Estimates from a network trained on simulations for possibly hypothetical materials (not calculations)

Compound; Space group; Case; Functional; Result
NiRh3B3; No. 148; -; ML-DFT-r2SCAN; permittivity at 633 nm (ε1) -0.2
YBi3Sn4O14; No. 166; neutral missing O atom; ML-DFT-r2SCAN; change of the net moment by a vacancy -0.002 μB
AgCo2Se4; No. 29; -; ML-DFT-r2SCAN; reflectance (633 nm) 45.5 %
Ca2Mn2Be12Cu3Ni3; No. 218; -; ML-DFT-r2SCAN; plasmonic quality −ε1/ε2 at 633 nm 0.28
Pd2AuTe3; P-3m1; -; ML-DFT-r2SCAN; density 9.4 g/cm³
Y3Mg3Zr6Fe2Pd; No. 63; -; ML-DFT-r2SCAN; density 5.45 g/cm³
Cu2AgAu2P2; No. 65; -; ML-DFT-r2SCAN; elastic constant (C13) 86 GPa
Y4CoAu; No. 12; -; ML-DFT-r2SCAN; elastic constant (C44) 27.1 GPa